Surrogate-model predictions

compound, method, work per unit area to separate the interface into two free surfaces [J/m2]
P63/mcm Sc5Ge3(0001) on P63/mmc Ti2AlC(0001), ML-r2SCAN+rVV10, 3.4
P-3m1 SrZn2P2(10-11) on Pnma Ca2SiO4(100), ML-r2SCAN+rVV10, 0.82
Fm-3m CdF2(110) on I-42d CuAlS2(110), ML-r2SCAN+rVV10, 1.54
4H SiC (112̄0)/SrCu₂O₂ (100) interface, ML-r2SCAN+rVV10, 2.22